Predictions of a model fitted to DFT for possibly hypothetical materials (not first-principles results)

With ML-r²SCAN, we obtain for O6 Sb1 Sc1 Sn1 (P-31c) (T = 300 K) an anharmonic linewidth/frequency (heat-capacity-weighted, %) of 1.02.